compound, symmetry, method, remark, predicted bandgap energy [eV]
La2CuInSe5, Cmc21, ML-HSE06, -, 1.07
Hg15AgO8Sb8, C2, ML-HSE06, -, 0.00
V2TaSe6, C2/m, ML-HSE06, -, 0.00
Ba4AsS2Br, I4mm, ML-HSE06, -, 1.49
C9H16O4, P-1, ML-HSE06, -, 6.64
K3Rb2ZnPo2At3, Pmm2, ML-GW (G0W0@r²SCAN), -, 2.25
VO(PO4), Cc, ML-GW (G0W0@HSE06), -, 4.29
tetraarsenic triselenide, Pnma, an ML model of an optimally tuned hybrid with spin-orbit coupling, -, 2.59
SnIn2Zn3PN7, C2/c, ML-HSE06, -, 1.87
Hg8Ca7BaC16O48, P63/mmc, ML-HSE06, -, 3.65
SnRbAsS4, Pnma, ML-HSE06, -, 2.27
AgVPd3S3, Fmm2, ML-HSE06, -, 0.11
CsK3Rb2Pu2F12, I-4, ML-HSE06, -, 3.25
NaTlBaCl6, P312, ML-HSE06, -, 3.72
Al3Te2Se, C2/m, ML-HSE06, -, 1.95
SmYb8La7S24, Cmcm, ML-HSE06, 4f levels left out, 1.75
Cr2GaSe4, Fd-3m, ML-HSE06, -, 0.00
Ru2GeS4, Pnma, ML-HSE06, -, 1.24
Mo3AlScSe4, I4/mmm, ML-HSE06, -, 0.00
Bi2Ca3Sr3As6O24, P-1, ML-HSE06, -, 5.21
Ru2IBr6Cl, P1, ML-HSE06, -, 1.34
ScYSr2O5, Fm-3m, ML-HSE06, -, 4.60
Hf3TeO8, P1, ML-G0W0 with spin-orbit coupling, -, 4.85
VPb15Se48, P1, ML-HSE06, -, 0.85
AlCd2LiSe4, I-42m, ML-G0W0 with spin-orbit coupling, -, 3.01
Li4AlF7, F-43m, ML-HSE06, -, 9.73
NiNa2Si2Se6, Cc, ML-HSE06, -, 2.38
C20H20N2O8Zn, P-1, ML-HSE06, -, 3.52
C11H18O3, P21, ML-HSE06+D3, -, 5.99
S15H7FO2, P-1, ML-HSE06, -, 3.33
Mn2AlBa5O11, Pnma, ML-HSE06, -, 2.46
CdLi2SiTe4, I-42m, ML-HSE06, -, 2.06